Read every value below as a machine-learned estimate of what the stated method would give, not as a calculation or measurement. Some random noise has been added.

We consider S at an interstitial site at the plane of contact between Fe (bcc) and Ge(110) (remark: an idealized interface), for which the ML-predicted r2SCAN dopant segregation energy (positive if the dopant prefers the semiconductor interior to every interface site) is -3.5 eV.
Next is a single vanadium interstitial at the junction of ZrGe (FeB type) and Si(001) (remark: an idealized interface), where ML-predicted r2SCAN puts the dopant segregation energy (best interface site relative to the semiconductor interior, negative if the interface is preferred) at -1.93 eV.
For the segregation energy of the Mg-on-Si substitution at the interface between Hf2Ga3 and Si(110) (remark: an idealized interface), ML-predicted r2SCAN yields -3.38 eV.
In the case of amorphous Si0.6Ca0.4O1.16N0.29 on SiGe(001) with one Cl atom in an interstitial position at the interface (remark: an idealized interface; a learned potential made the glass), the dopant segregation energy from ML-predicted r2SCAN is -1.6 eV.
If ML-predicted r2SCAN is used for interstitial Au where LaH2 meets Si(111) (remark: an idealized interface), the resulting dopant segregation energy is -1.33 eV.
ML-predicted r2SCAN predicts the interface segregation energy (lowest-energy interface site minus semiconductor bulk site) for one Zn atom in an interstitial position at the interface of Si(111) with an overlayer of Cr (bcc) (remark: an idealized interface) to be about -2.46 eV.
In ML-predicted r2SCAN, the segregation energy (dopant energy at the best interface site minus that inside the semiconductor) associated with the Li interstitial located at the Si(110)/ErSi boundary (remark: an idealized interface) is 0.0 eV.
Density functional theory with ML-predicted r2SCAN puts the segregation energy per atom (most stable interface position minus a position inside the semiconductor) for YPt2 on Si(110) with an interstitial Ni atom at the interface (remark: an idealized interface) at -1.0 eV.
Applied to the P-on-Ge substitution at the junction of CaSi and Ge(110) (remark: an idealized interface), ML-predicted r2SCAN gives the interfacial segregation energy as -1.7 eV.
Going by ML-predicted r2SCAN, the segregation energy (final minus initial energy as the dopant leaves the semiconductor interior for the best interface site) for the Rh/Si(001) heterointerface hosting one Ti atom in an interstitial position (remark: an idealized interface) should be -2.5 eV.
The ML-predicted r2SCAN prediction for the segregation energy (minimum dopant energy over interface sites minus its energy within the semiconductor) of the Mg_Si substitutional defect at the interface of YAu (relaxed from COD 1510318) on Si(110) (remark: an idealized interface) is -2.88 eV.
If ML-predicted r2SCAN is used for the S_i defect at the junction of amorphous Ca0.8Ge0.2O1.2 and SiGe(001) (remark: an idealized interface; a learned potential made the glass), the resulting interfacial segregation energy is -2.4 eV.
Checked the ML-predicted r2SCAN segregation energy (dopant energy at the best interface site minus that inside the semiconductor) for the Zn interstitial where ZrSi meets Ge(001) (remark: an idealized interface) and got about -2.6 eV.
